Approximate values: calculated results with some random noise added.

In the case of the hydrogen-boron pair (H(i)–B(Si)) in sinoite (Si2N2O) (remark: B_Si–H_i(-2) is lower with its parts further apart), the metastable charge-state transition level (−/2−) referenced to the VBM from approximate r2SCAN is about 3.31 eV.
We report the approximate HSE06 metastable charge-state transition level (0/−) referenced to the VBM for fluorine incorporated on the oxygen sublattice in C-type Y2O3 as about 5.11 eV.
Result for the vacancy-silicon pair (v(O)–Si(Ge)) in rutile GeO2 (No. 136), approximate r2SCAN level, metastable charge-state transition level (+/0) referenced to the VBM: about 1.3 eV.
What does approximate HSE06 give for the metastable charge-state transition level (+/0) referenced to the VBM of F on O's site next to Sr on Hf's site in HfZrO4 (Pc, an ordered alloy) (remark: the host may rearrange around F_O–Sr_Hf(+1))? about 1.63 eV.
With exchange and correlation described by approximate HSE06, the metastable charge-state transition level (+/0) referenced to the VBM for the magnesium-carbon pair (Mg(Hf)–C(O)) in o-HfO2 (No. 29) is about 3.5 eV.
With the approximate HSE06 functional, the metastable charge-state transition level (2+/+) referenced to the VBM for the gallium-chlorine pair (Ga(Zr)–Cl(O)) in monoclinic ZrO2 works out to about 1.13 eV.
What does approximate HSE06 give for the metastable charge-state transition level (−/2−) referenced to the VBM of the yttrium-scandium pair (Y(Zr)–Sc(Hf)) in HfZrO4 (No. 7, an ordered alloy)? about 1.67 eV.
Property: metastable charge-state transition level (2+/+) referenced to the VBM; system: the oxygen-aluminum pair (O(i)–Al(Y)) in cubic Y2O3 (No. 206); approximate PBE0 value: 2.0 eV.
